Estimated by a model fitted to DFT

Compound	Method	Remark	Interfacial work of separation [J m⁻²]
Pm-3m Sc3InN(111) on P63/mmc Er(10-11)	estimated r2SCAN+rVV10	-	2.8
ScGe<sub>2</sub>(021) deposited on VTc(111)	estimated r2SCAN+rVV10	-	4.1
Ir<sub>3</sub>Si(110) deposited on Pt<sub>2</sub>Si(101)	estimated r2SCAN+rVV10	-	3.7
P42/nmc Nb4O5(100) on C2/c ZrMo2O8(001)	estimated r2SCAN+rVV10	this method failed a lab check: work of separation	2.9
RbTmO<sub>2</sub>(0001) deposited on SrS<sub>2</sub>(112)	estimated r2SCAN+rVV10	-	0.4
CaAg(111) deposited on cubic ZrO<sub>2</sub>(110)	estimated r2SCAN+rVV10	this method failed a lab check: work of separation	1.9
Immm V3B4(001) on I41/amd ScPO4(110)	estimated r2SCAN+rVV10	this method failed a lab check: work of separation	1.5
Ta(110) deposited on Ta<sub>2</sub>B(001)	estimated r2SCAN+rVV10	-	5.3
Li<sub>2</sub>CO<sub>3</sub>(001) (zabuyelite structure) with a Pd(111) overlayer	estimated r2SCAN+rVV10	this method failed a lab check: a work of adhesion's change between two substrates	0.6
TiAl(101) on Co-ended CoSi(111) (FeSi structure)	estimated r2SCAN+rVV10	this method has passed no lab check, and failed one on pairs that react	3.5
Co<sub>2</sub>B(110) deposited on ThN(100)	estimated r2SCAN+rVV10	-	3.5
Os(0001) on Li3PO4(010) (lithiophosphate structure)	estimated r2SCAN+rVV10	this method failed a lab check: a work of adhesion's change between two substrates	0.8
MnAs(10-10) deposited on PdTe(0001)	estimated r2SCAN+rVV10	-	1.5
SrSn<sub>2</sub>As<sub>2</sub>(0001) deposited on GeS(001)	estimated r2SCAN+rVV10	this method failed a lab check: work of separation	0.4
Nb(100) deposited on Te<sub>2</sub>O<sub>5</sub>(100)	estimated r2SCAN+rVV10	this method failed a lab check: work of separation	4.6
LaB<sub>6</sub>(111) deposited on K<sub>3</sub>Bi(0001)	estimated r2SCAN+rVV10	this method failed a lab check: work of separation	1
Bi<sub>12</sub>GeO<sub>20</sub>(100) deposited on GaF<sub>3</sub>(01-12)	estimated r2SCAN+rVV10	-	1.2
TiRe(110) deposited on MgCu<sub>2</sub>(111)	estimated r2SCAN+rVV10	-	3.9
Fm-3m ScAs(100) on Pa-3 RuS2(100)	estimated r2SCAN+rVV10	this method failed a lab check: work of separation	1.7
Zr(0001) deposited on CoGe<sub>2</sub>(201)	estimated r2SCAN+rVV10	-	4.1
BiGaO<sub>3</sub>(100) deposited on LiOH(001)	estimated r2SCAN+rVV10	-	0.5
ZrTe<sub>2</sub>(0001) deposited on TiAl(001)	estimated r2SCAN+rVV10	-	2.1
P63/mmc Hf3Al3C5(0001) on P63mc MoN(11-20)	estimated r2SCAN+rVV10	-	3.6
Pt(110) deposited on AgYTe<sub>2</sub>(001)	estimated r2SCAN+rVV10	this method failed a lab check: work of separation	2.3